Estimates, from a fitted model

Columns: ML-estimated rigidity modulus [GPa]; ML-estimated formation energy [eV/atom]
AlTi2C0.6N0.4 is 121 -0.93
Zn2CH2S5 is 13.1 -0.46